## aluminum rhodium oxide (AlRhO₃) (Pnma, #62), (100) facet, from the bulk band edges
ML-DFT-r2SCAN results
E_vac − E_VBM: 5.52 eV

## MgCd4S5 (I-4), (101) surface, from the bulk band edges
ML-r2SCAN+rVV10 results
E_vac − E_VBM: 6.50 eV

## MgSb₂O₂₁P₆(110) slab (C2/m, #12), from the bulk band edges
ML-DFT-r2SCAN results
E_vac − E_VBM: 10.12 eV

## Mg3Bi2Se6 (R-3m), (0001) surface, from the bulk band edges
ML-r2SCAN+rVV10 results
E_vac − E_VBM: 5.68 eV

## SrTiP₂O₈(101) slab (C2/m, #12), from the bulk band edges
ML-r2SCAN+U results
E_vac − E_VBM: 7.96 eV

## calcium tungsten oxide (Ca₆WO₈) (I4/mmm, #139), (101) facet, from the bulk band edges
ML-r2SCAN+U results
E_vac − E_VBM: 2.81 eV

## InGeO₃(0001) slab (P3̄1m, #162), from the bulk band edges
ML-DFT-r2SCAN results
E_vac − E_VBM: 6.07 eV

## Sn₂Ti₆ZrHf₃O₂₄(110) slab (P2₁/c, #14), from the bulk band edges
ML-DFT-HSE06 results
E_vac − E_VBM: 8.62 eV